Surrogate-model predictions

We ran surrogate r2SCAN+rVV10 on the YB6(111)/RbHoO2(0001) interface (remark: this method failed a lab check: work of separation) and found that its work of separation is 0.35 J m-2.
When Pm-3m RuAl(100) on Pm-3m ThRh3(111) is calculated with surrogate r2SCAN+rVV10, the work of separation is 4.4 J m-2.
We ran surrogate r2SCAN+rVV10 on the In(101)/Nb3Au(100) interface and found that its work of separation is 2.59 J m-2.
We ran surrogate r2SCAN+rVV10 on I4/mcm Ta2Ni(110) on P63/mmc V2AlC(0001) and found that its work of separation is 5.68 J m-2.